Estimates for ideal, clean interfaces

Pm-3m TbHg(111) on P3121 BeF2(10-10) | estimated r2SCAN+rVV10 (remark: this method failed a lab check: work of separation) | work of separation (WoS): 1.35 J m⁻²
Fm-3m ScSe(100) on C2221 Y3TaO7(010) | estimated r2SCAN+rVV10 (remark: this method failed a lab check: work of separation) | work of separation (WoS): 0.95 J m⁻²
SnO2-terminated BaSnO3 (001) (cubic perovskite structure)/Bi (0001) interface | estimated r2SCAN+rVV10 (remark: this method failed a lab check: a work of adhesion's change between two substrates) | interfacial cleavage energy: 0.7 J m⁻²
film of cubic LaRu2 (110) on orthorhombic Na2PtO2 (001) | estimated r2SCAN+rVV10 (remark: this method failed a lab check: work of separation) | work of separation (WoS): 1.45 J m⁻²
film of cubic TaN (100) on bcc Mo (111) | estimated r2SCAN+rVV10 | work of separation (WoS): 3.51 J m⁻²
Pm-3m PdCu3(110) on Pca21 HfO2(100) | estimated r2SCAN+rVV10 (remark: this method failed a lab check: work of separation) | work of separation (WoS): 1.32 J m⁻²
film of hexagonal NbB2 (11-20) on wurtzite-derived Zn2PN3 (100) | estimated r2SCAN+rVV10 (remark: this method failed a lab check: work of separation) | work of separation (WoS): 1.59 J m⁻²
film of hexagonal WB2 (0001) on rhombohedral Ba3Nb2O8 (0001) | estimated r2SCAN+rVV10 (remark: this method failed a lab check: work of separation) | work of separation (WoS): 0.49 J m⁻²